| Compound | Symmetry | Case | Method | Remark | (1+/0) thermodynamic transition level above the valence band edge [eV] |
|---|---|---|---|---|---|
| hexagonal GdMg3N3 | P63/mmc | interstitial gadolinium | ML-r2SCAN with HSE06 band edges | further charges may be stable | 2.5 |